Source of all values: a machine-learned model estimating the named method's output, not calculations or measurements. Some random noise has been added.

Next is the nearest-neighbour configuration of interstitial C and the As_P substitutional defect in zinc-blende GaP, where surrogate HSE06 puts the binding energy (cost of moving the two defects far apart, all species neutral) at 0.1 eV.
Note on Cu(111) in contact with β-gallia-type Ga2O3(100) across an interface containing 1.1e15 atoms/cm² of O (remark: this method failed a lab check: a work of adhesion's change between two substrates): separation energy per unit area (after relaxation, impurity kept on the side that minimizes the energy) with surrogate r2SCAN+rVV10 is 0.8 J/m2.
What does surrogate r2SCAN give for the interface segregation energy (lowest-energy interface site minus semiconductor bulk site) of one Ni atom in an interstitial position at the Li/SiGe(001) interface (remark: an idealized interface)? -0.6 eV.
In the case of a single La atom replacing Si adjacent to a single N interstitial in SiGe, the defect binding energy (pair and separate parts all uncharged, positive means bound) from surrogate HSE06 is 1.7 eV.
Note on Al(001) on NaF(110) (rock salt structure) with 7.9e14 atoms/cm² of B where the two meet (remark: not checked against measurements): interfacial work of separation (both surfaces relaxed, impurity retained by the one that binds it more strongly) with surrogate r2SCAN is about 0.4 J/m2.
The entry for a defect pair in silicon with the Ag_Si substitutional defect next to substitutional Ga records the surrogate HSE06 binding energy (neutral pair relative to its separate neutral parts, positive if bound) as 0.6 eV.
When the Co-on-Si substitution with a single Mg atom replacing Si as its nearest neighbour in Si is treated with surrogate HSE06, the pair binding strength (energy by which the neutral pair lies below its separate neutral constituents) is about 1.4 eV.
Result for an extra Cl atom between lattice sites at the buried interface of Pt2Si-covered SiGe(001) (remark: an idealized interface), surrogate r2SCAN level, interface segregation energy: -2.7 eV.
In surrogate HSE06, the defect-pair binding energy (all species neutral, positive for attraction) associated with Co on the Si sublattice and a substitutional Pt atom in adjacent positions in the Si lattice is 0.4 eV.
For reference, the surrogate HSE06 neutral-pair binding energy (positive when the pair is more stable than its separate neutral parts) for a pair of adjacent defects in monoclinic ZrO2 comprising one Co atom in an interstitial position and interstitial S is 2.9 eV.
With the surrogate r2SCAN+rVV10 functional, the interfacial work of separation (both surfaces relaxed, impurity retained by the one that binds it more strongly) for the Pt3Sn(111)/MgF2(101) (rutile structure) stack with a sheet density of 9.8e14 Zr atoms per cm² between the layers (remark: this method failed a lab check: a work of adhesion's change between two substrates) works out to 1.7 J/m2.
Property: interfacial segregation energy (energy at the preferred interface site, taking the semiconductor interior as zero); system: the Mg_Si substitutional defect at the interface that Si(110) forms with CaSi (remark: an idealized interface); surrogate r2SCAN value: -2.0 eV.
For reference, the surrogate HSE06 total binding energy (neutral cluster relative to all its separate neutral parts, positive if bound) for the BiSn2V cluster in Si (Fd-3m) is 3.6 eV.
The entry for an interstitial Cr atom at an interface site in the YGa/Ge(001) stack (remark: an idealized interface) records the surrogate r2SCAN interfacial segregation energy (energy at the preferred interface site, taking the semiconductor interior as zero) as -2.2 eV.
The surrogate HSE06 result for the binding energy (cost of moving the two defects far apart, all species neutral) of the Pt interstitial directly beside Sb substituting for Ga in zinc-blende GaAs is 1.1 eV.
Estimated relaxed separation work for a film of Cu(001) on Al-ended V2AlC(0001) (211 MAX structure) with C at 1/3 monolayer coverage at the interface (remark: this method has passed no lab check, and failed one on pairs that react) (surrogate r2SCAN+rVV10): 3.2 J/m².
